Machine-learning estimates for materials that may not exist.

[ML-r2SCAN] AgRh [No. 166], (011̄2) face: adsorption energy of H by r2SCAN = -0.53 eV
[ML-RPBE] Pt₃RuSr₄ [No. 25], (001) face: adsorption energy of Cl by RPBE = -2.40 eV
[ML-r2SCAN] CoPd7 [C2/c], (010) surface: adsorption energy of S by r2SCAN = -1.87 eV
[ML-RPBE] RuScAg₂O₅ [No. 137], (110) face: adsorption energy of H by RPBE = -1.14 eV
[ML-RPBE] Pt₂FeTa [No. 139], (112) face: adsorption energy of O by RPBE = -0.99 eV
[an ML model of the study of adsorption in HSE06 (starting from r2SCAN's structures)] Au₃Cu₄ZnO₁₂ [No. 164], (0001) face: adsorption energy of N by HSE06 = 2.15 eV
[ML-r2SCAN] PtGa [P63/mmc], (10-10) surface: adsorption energy of H by r2SCAN = -0.21 eV
[ML-r2SCAN] NbSc₇As₈ [No. 225], (210) face: adsorption energy of F by r2SCAN = -1.74 eV
[ML-r2SCAN] Zn₅CuSr₂ [No. 63], (001) face: adsorption energy of Cl by r2SCAN = -2.57 eV
[ML-RPBE] Sc₂SnPt₃Pd₃ [No. 174], (101̄0) face: adsorption energy of O by RPBE = -0.17 eV
[ML-RPBE] TaRbTeO₆ [No. 163], (0001) face: adsorption energy of C by RPBE = 4.71 eV
[an ML model of the study of adsorption in HSE06 (starting from r2SCAN's structures)] Hf₂In₂O₇ [No. 12], (110) face: adsorption energy of H by HSE06 = 0.35 eV
[ML-RPBE] YNiTi [No. 62], (210) face: adsorption energy of N by RPBE = -2.20 eV
[ML-RPBE] SnSc₂N [No. 194], (101̄4) face: adsorption energy of O by RPBE = -2.29 eV
[ML-r2SCAN] RuScAs [No. 62], (210) face: adsorption energy of H2O by r2SCAN = -1.01 eV
[ML-r2SCAN] TaTiO₄ [No. 26], (010) face: adsorption energy of H by r2SCAN = 0.13 eV
[ML-r2SCAN] RhYSi [No. 62], (101) face: adsorption energy of H2O by r2SCAN = -1.00 eV
[ML-RPBE] Ga₃YLa [No. 122], (110) face: adsorption energy of S by RPBE = -2.30 eV
[ML-RPBE] Fe7Mn2 [P-3m1], (11-20) surface: adsorption energy of O by RPBE = -1.03 eV
[an ML model of the study of adsorption in HSE06 (starting from r2SCAN's structures)] Zn₃Pt₄Ti [No. 51], (211) face: adsorption energy of O by HSE06 = -0.78 eV
[ML-RPBE] NbFeCu4Au4 [Cmmm], (010) surface: adsorption energy of C by RPBE = 3.99 eV
[ML-RPBE] AlCo₂Dy [No. 51], (001) face: adsorption energy of CO by RPBE = -1.01 eV
[ML-RPBE] AlScGe [No. 63], (010) face: adsorption energy of N by RPBE = -0.35 eV
[ML-RPBE] Pd₄SrBa₈ [No. 12], (001) face: adsorption energy of H by RPBE = -0.46 eV
[ML-RPBE] YLaO₃ [No. 62], (210) face: adsorption energy of S by RPBE = -0.18 eV
[ML-r2SCAN] VAu4 [I4/m], (121) surface: adsorption energy of H by r2SCAN = 0.07 eV
[ML-RPBE] BiRh₃ [No. 51], (100) face: adsorption energy of S by RPBE = -1.53 eV
[ML-r2SCAN] GaRu₁₀B₃ [No. 225], (331) face: adsorption energy of NH3 by r2SCAN = -1.12 eV
[ML-BEEF-vdW, on RPBE's structures] Sn₂Ta₃N [No. 213], (110) face: adsorption energy of CO by BEEF-vdW = -1.88 eV
[ML-RPBE] InCuScY [No. 216], (110) face: adsorption energy of OH by RPBE = -2.13 eV
[ML-RPBE] Th₅Mn₂Ni₂N₉ [No. 71], (001) face: adsorption energy of H by RPBE = -0.09 eV
[ML-RPBE] Rh4GePd [P4/mmm], (001) surface: adsorption energy of N by RPBE = 0.13 eV